Estimates from a network trained on simulations for materials that may not exist (not calculations):

When amorphous SiO2/HfO2 with a mixed-oxide dipole layer (75% Ho, 25% Nb) is calculated with ML-r2SCAN (remark: a learned potential made the glass; this method failed a lab check; the HfO2 is largely crystalline), the change in threshold voltage is -0.228 V. When amorphous SiO2/HfO2 with an oxide layer of 75% Nb and 25% Li is calculated with ML-r2SCAN (remark: a learned potential made the glass; this method failed a lab check; the HfO2 is largely crystalline), the change in threshold voltage is -0.434 V. We ran ML-r2SCAN on amorphous SiO2/HfO2 with a mixed-oxide dipole layer (75% Ge, 25% B) (remark: a learned potential made the glass; this method failed a lab check; the HfO2 is largely crystalline) and found that its change in threshold voltage is -0.106 V. When amorphous SiO2/HfO2 with a mixed-oxide dipole layer (75% Ta, 25% W) is calculated with ML-r2SCAN (remark: a learned potential made the glass; this method failed a lab check; the HfO2 is largely crystalline), the change in threshold voltage is -0.226 V. We ran ML-r2SCAN on amorphous SiO2/HfO2 with a mixed-oxide dipole layer (75% Ba, 25% Nd) (remark: a learned potential made the glass; this method failed a lab check; the HfO2 is largely crystalline) and found that its change in threshold voltage is -1.200 V. When amorphous SiO2/HfO2 with an oxide layer of 50% Sc and 50% Th is calculated with ML-r2SCAN (remark: a learned potential made the glass; this method failed a lab check; the HfO2 is largely crystalline), the change in threshold voltage is -0.261 V. We ran ML-r2SCAN on amorphous SiO2/HfO2 with a mixed-oxide dipole layer (75% Ta, 25% Sm) (remark: a learned potential made the glass; this method failed a lab check; the HfO2 is largely crystalline) and found that its change in threshold voltage is -0.194 V. When an amorphous SiO2–HfO2 dielectric stack incorporating an interlayer of rhodium oxide is calculated with ML-r2SCAN (remark: a learned potential made the glass; this method failed a lab check; the HfO2 is largely crystalline), the change in threshold voltage is -0.359 V. We ran ML-r2SCAN on amorphous SiO2/HfO2 with a mixed-oxide dipole layer (75% Ca, 25% Ti) (remark: a learned potential made the glass; this method failed a lab check; the HfO2 is largely crystalline) and found that its change in threshold voltage is -0.660 V. We ran ML-r2SCAN on amorphous SiO2/HfO2 with a mixed-oxide dipole layer (75% Mg, 25% In) (remark: a learned potential made the glass; this method failed a lab check; the HfO2 is largely crystalline) and found that its change in threshold voltage is -0.320 V. We ran ML-r2SCAN on amorphous SiO2/HfO2 with a mixed-oxide dipole layer (50% Nd, 50% W) (remark: a learned potential made the glass; this method failed a lab check; the HfO2 is largely crystalline) and found that its change in threshold voltage is -0.352 V. When amorphous SiO2/HfO2 with a mixed-oxide dipole layer (50% Lu, 50% V) is calculated with ML-r2SCAN (remark: a learned potential made the glass; this method failed a lab check; the HfO2 is largely crystalline), the change in threshold voltage is -0.120 V. When amorphous SiO2/HfO2 with a mixed-oxide dipole layer (75% Be, 25% Ga) is calculated with ML-r2SCAN (remark: a learned potential made the glass; this method failed a lab check; the HfO2 is largely crystalline), the change in threshold voltage is 0.136 V. When amorphous SiO2/HfO2 with an oxide layer of 50% Cs and 50% Y is calculated with ML-r2SCAN (remark: a learned potential made the glass; this method failed a lab check; the HfO2 is largely crystalline), the change in threshold voltage is -1.211 V. When amorphous SiO2/HfO2 with a mixed-oxide dipole layer (50% Dy, 50% Po) is calculated with ML-r2SCAN (remark: a learned potential made the glass; this method failed a lab check; the HfO2 is largely crystalline), the change in threshold voltage is -0.721 V. When amorphous SiO2/HfO2 with an oxide layer of 75% Ag and 25% Ac is calculated with ML-r2SCAN (remark: a learned potential made the glass; this method failed a lab check; the HfO2 is largely crystalline), the change in threshold voltage is -0.919 V.